Estimated by a model fitted to DFT

Q: What does ML-predicted HSE give for Sc on Ga's site next to interstitial Co in wurtzite GaN (P63mc) (remark: shallow levels aren't counted)?
A: The transition level ε(3+/2+) measured from the VBM is 0.1 eV.

Task: estimate the ML-predicted HSE result for the Cr–vacancy complex ($\mathrm{Cr_{i}}$–$\mathrm{V_{O}}$) in IGZO (InGaZnO$_{4}$) (P2/m, #10) (ordered alloy).
Answer: pair binding energy for ($\mathrm{V_{O}}$-$\mathrm{Cr_{i}}$)$^{4+}$ formed from $\mathrm{V_{O}}^{2+}$ + $\mathrm{Cr_{i}}^{2+}$ (energy cost of separating the pair) -0.75 eV

Q: What does ML-predicted HSE give for the Fe–I complex ($\mathrm{Fe_{i}}$–$\mathrm{I_{O}}$) in m-zirconia?
A: The pair binding energy for ($\mathrm{I_{O}}$-$\mathrm{Fe_{i}}$)$^{-}$ formed from $\mathrm{I_{O}}^{-}$ + $\mathrm{Fe_{i}}^{0}$ (energy cost of separating the pair) is 0.62 eV.

Task: estimate the ML-HSE result for the Ca–Al complex ($\mathrm{Ca_{Si}}$–$\mathrm{Al_{Si}}$) in α-quartz silica.
Answer: pair binding energy for neutral pair from neutral constituents (energy cost of separating the pair) 1.92 eV

Task: estimate the ML-HSE result for the N–Al complex ($\mathrm{N_{i}}$–$\mathrm{Al_{Hf}}$) in monoclinic hafnium oxide.
Answer: pair binding energy for ($\mathrm{Al_{Hf}}$-$\mathrm{N_{i}}$)$^{2+}$ formed from $\mathrm{Al_{Hf}}^{-}$ + $\mathrm{N_{i}}^{3+}$ (energy cost of separating the pair) 2.76 eV

Task: estimate the ML-estimated r²SCAN result for migration of the Ni interstitial in bixbyite indium oxide (1+ charge state).
Answer: migration barrier 0.67 eV

Task: estimate the ML-HSE result for migration of the O interstitial in 3C-silicon carbide (2- charge state).
Answer: migration barrier 2.53 eV

Task: estimate the ML-predicted HSE result for As migration by the interstitial mechanism in GeO2 (P3121) (α-quartz, charge +1).
Answer: migration barrier 0.96 eV

Task: estimate the surrogate r²SCAN result for migration of the Sb interstitial in cuprite cuprous oxide (1+ charge state).
Answer: migration barrier 0.69 eV

Task: estimate the ML-predicted HSE result for the H–P complex ($\mathrm{H_{i}}$–$\mathrm{P_{B}}$) in hexagonal boron nitride.
Answer: pair binding energy for ($\mathrm{P_{B}}$-$\mathrm{H_{i}}$)$^{3+}$ formed from $\mathrm{P_{B}}^{2+}$ + $\mathrm{H_{i}}^{+}$ (energy cost of separating the pair) -1.79 eV

Q: What does estimated HSE give for Lu on Ge's site next to interstitial H in diamond-cubic Ge (Fd-3m)?
A: The pair binding energy for neutral pair from neutral constituents (energy cost of separating the pair) is 1.59 eV.

Task: estimate the estimated HSE result for the Cd–C complex ($\mathrm{Cd_{Mg}}$–$\mathrm{C_{O}}$) in magnesium oxide (MgO) (remark: shallow levels aren't counted).
Answer: transition level ε(4+/2+) measured from the VBM 1.58 eV

Task: estimate the surrogate HSE result for the O–Ga complex ($\mathrm{O_{C}}$–$\mathrm{Ga_{C}}$) in cubic diamond (carbon).
Answer: pair binding energy for ($\mathrm{Ga_{C}}$-$\mathrm{O_{C}}$)$^{+}$ formed from $\mathrm{Ga_{C}}^{0}$ + $\mathrm{O_{C}}^{+}$ (energy cost of separating the pair) 4.54 eV

Task: estimate the surrogate HSE result for migration of the $\mathrm{F_{O}}$–$\mathrm{V_{O}}$ pair in anatase titanium dioxide (3+ charge state).
Answer: migration barrier 1.3 eV

Task: estimate the estimated r²SCAN result for migration of the S interstitial in bixbyite scandium oxide (2+ charge state).
Answer: migration barrier 1.71 eV

Task: estimate the estimated r²SCAN result for migration of the $\mathrm{Au_{Ti}}$–$\mathrm{V_{Ti}}$ pair in rock-salt titanium carbide.
Answer: migration barrier 4.56 eV